Surrogate-model predictions for materials that may not exist (not simulated directly):

At the ML-r2SCAN+rVV10 level, Li₂HgSiSe₄ (R3) shows a direction-averaged phonon thermal conductivity of the isotopically pure crystal at 300 K from the Boltzmann transport equation with r2SCAN of 1.2 W/(m K). At the ML-DFT-r2SCAN level, In₂GeS₄ (P3̄) (at T = 300 K) shows a κ_lat without phonon-isotope scattering of 1.7 W/(m K). At the ML-DFT-r2SCAN level, Rb₂Ac₆Ag₃Sb₅Se₁₉ (P3₂21) (temperature: 300) shows a direction-averaged phonon thermal conductivity of the isotopically pure crystal at 300 K from the Boltzmann transport equation with r2SCAN of 0.4 W/(m K). According to ML-DFT-r2SCAN, Sr₃BSbN₂ (Pnma) (at T = 300 K) has a κ_lat without phonon-isotope scattering of 2.6 W/(m K).